A fitted model's guesses for real and hypothetical materials (not calculations)

We ran ML-HSE06 hybrid DFT on C₁₃H₁₅TbO₄S (P2₁) (remark: 4f levels left out) and found that its estimated bandgap is 4.53 eV.
When the zinc ytterbium gallium oxide ZnYbGaO₄ (R3m) is calculated with ML-DD-RSH-CAM with spin-orbit coupling, the estimated bandgap is 5.71 eV.
We ran ML-HSE06 hybrid DFT on ZrGeIBr3 (Cmce) and found that its estimated bandgap is 1.52 eV.
We ran ML-HSE06 hybrid DFT on BiInO4 (C2/c) and found that its estimated bandgap is 1.33 eV.
When Np₃Ti₆Be₃Al₂Tl₃O₃₀ (C2) is calculated with ML-HSE06 hybrid DFT, the estimated bandgap is 2.39 eV.
We ran ML-DD-RSH-CAM with spin-orbit coupling on LuCoO3 (I-4m2) and found that its estimated bandgap is 3.33 eV.
When Ti₆Al₁₈Cu₂Si₉Ni (C2/m) is calculated with ML-HSE06 hybrid DFT, the estimated bandgap is 0.00 eV.
When Sb6N8Se (R-3) is calculated with ML-HSE06 hybrid DFT, the estimated bandgap is 1.88 eV.
We ran ML-HSE06 hybrid DFT on NaLiV₂Hg₄F₁₂ (P4/nmm) and found that its estimated bandgap is 0.67 eV.
We ran ML-HSE06 hybrid DFT on the niobium nitride Nb₃N₂ (R3̄c) and found that its estimated bandgap is 0.00 eV.
When the mercury tungsten sulfide Hg₃W₈S₁₆ (P3̄m1) is calculated with ML-DD-r²SCANH with spin-orbit coupling, the estimated bandgap is 1.36 eV.
When the rubidium calcium scandium chloride RbCaScCl₆ (P3̄1c) is calculated with ML-HSE06 hybrid DFT, the estimated bandgap is 5.85 eV.
We ran ML-GW (G0W0 from r²SCAN) on the zinc cobalt oxide ZnCo₂O₄ (P4₁22) and found that its estimated bandgap is 1.73 eV.
When the Ca-Be-Ni compound CaBeNi₂ (P1) is calculated with ML-HSE06 hybrid DFT, the estimated bandgap is 0.00 eV.
When SrBa₂₆(O₂)₂₇ (I4/mmm) is calculated with ML-HSE06 hybrid DFT, the estimated bandgap is 3.69 eV.
We ran ML-HSE06 hybrid DFT on K2PtCl4F2 (I4/mmm) and found that its estimated bandgap is 3.12 eV.